Estimates for ideal, clean interfaces

With estimated r²SCAN+rVV10, we obtain for a film of ZrRu(110) (Pm-3m) on MnF2(110) (P4_2/mnm) (remark: this method failed a lab check: work of separation) an interface separation energy of 1.93 J/m2.
With estimated r²SCAN+rVV10, we obtain for a film of BaO(100) (Fm-3m) on PbI2(0001) (P6_3mc) [4H polytype] an interface separation energy of 0.24 J/m2.
With estimated r²SCAN+rVV10, we obtain for a film of Ce(111) on TiO2-terminated BaTiO3(001) (remark: this method failed a lab check: a work of adhesion's change between two substrates) a work of interfacial separation per unit area of 2.92 J/m2.
Calculations on a film of Co2MnGe(110) (Fm-3m) on Fe3Si(110) (Fm-3m) with estimated r²SCAN+rVV10 yield an interface separation energy of 5.03 J/m2.
Calculations on a film of Sn(100) on BaSO4(100) with estimated r²SCAN+rVV10 (remark: this method failed a lab check: a work of adhesion's change between two substrates) yield a work of interfacial separation per unit area of 0.37 J/m2.
With estimated r²SCAN+rVV10, we obtain for Fm-3m YN(100) on Fd-3m C(100) an interface separation energy of 1.83 J/m2.
Calculations on a film of CsS(010) (Immm) on HgI2(001) (P4_2/nmc) with estimated r²SCAN+rVV10 yield an interface separation energy of 0.25 J/m2.
With estimated r²SCAN+rVV10, we obtain for a film of Ni(111) on IrO2(101) (remark: this method has passed no lab check, and failed one on pairs that react) a work of interfacial separation per unit area of 3.09 J/m2.